Values estimated by a neural network for possibly hypothetical materials (not first-principles results).

ML-r2SCAN+rVV10 gives amorphous Si0.67Ba0.33O1.074N0.397 (remark: a learned potential made the glass) a density of 3.82 g/cm³.